Properties predicted by machine learning for real and hypothetical materials:

We ran ML-r2SCAN on TlGa(BO3)2 (space group No. 148) and found that its estimated minimum direct band gap with spin-orbit coupling is 3.02 eV.

When Sc2Al3 (space group No. 12) is calculated with ML-r2SCAN, the bulk modulus B is 85 GPa.

When YCuS2 (space group No. 62) is calculated with ML-r2SCAN+SOC, the valence-band linear Rashba/Dresselhaus spin-splitting coefficient is 0.0000 eV Å.

When In31VN32 (space group No. 221) is calculated with ML-r2SCAN, the σ_abs/V for a small spherical nanoparticle in water at λ = 400–700 nm is 4.64 μm²/μm³.